ML-r2SCAN gives ordered In₀.₅Ga₂.₅N₂ (Pm, #6) a plasma frequency of 3.9 eV.